Surrogate-model predictions

C (Fd-3m), substitutional Mg on the C site and Ru occupying one C site side by side by surrogate HSE06 (remark: shallow levels aren't counted) → location of ε(-1/-2) above the valence band edge 5.17 eV
bixbyite In2O3 (Ia-3), Mg_In substitution next to a Cr_i interstitial by ML-predicted HSE06 (remark: shallow levels aren't counted) → ε(+2/+1) − E_V 1.84 eV
B4 ZnO, S on O's site next to Sb on Zn's site by ML-estimated HSE06 (remark: shallow levels aren't counted) → E(+3/+2) − E_VBM 1.5 eV
Hf0.5Zr0.5O2 in hafnia's polar orthorhombic form, with Hf and Zr in alternate (001) planes, complex of Sc substituting for Hf and the Si-on-Zr substitution at nearest-neighbour separation by ML-estimated HSE06 (remark: shallow levels aren't counted) → thermodynamic charge transition level (0/-1) from the valence band 1.14 eV
polar orthorhombic HfO2, La_Hf-Lu_Hf pair by ML-estimated HSE06 (remark: shallow levels aren't counted) → 0/-2 level relative to the VBM 1.09 eV
zinc-blende GaP (F-43m), Be on Ga's site next to interstitial vanadium (V, which isn't a vacancy) by ML-HSE06 (remark: shallow levels aren't counted) → charge-state transition level (+/0) referenced to the VBM 1.06 eV
silicon, Ca on Si's site next to Sn on Si's site by surrogate HSE06 (remark: shallow levels aren't counted) → position of the +1/0 level above the VBM 0.21 eV
hexagonal gallium nitride, substitutional C on the Ga site adjacent to the vanadium interstitial by ML-HSE06 (remark: shallow levels aren't counted) → (+/2+) level relative to the valence band maximum 2.47 eV
wurtzite AlN (P63mc), P_Al substitution beside Li in place of one Al atom by ML-predicted HSE06 (remark: shallow levels aren't counted) → (+1/0) level measured from the valence band maximum 0.96 eV
rhombohedral LaAlO3, Cd atom occupying an Al site paired with a Ge_La substitution by ML-predicted HSE06 (remark: shallow levels aren't counted) → transition level above valence band (+1/0) 0.69 eV
monoclinic ZrO2, one Ag atom in place of a host Zr atom directly beside the Sc-on-Zr substitution by ML-predicted HSE06 (remark: shallow levels aren't counted) → -1/-2 charge-state transition energy above the VBM 1.28 eV
zinc-blende CdTe, substitutional Ca on the Cd sublattice paired with a N interstitial by ML-estimated HSE06 (remark: shallow levels aren't counted) → location of ε(0/-1) above the valence band edge 0.68 eV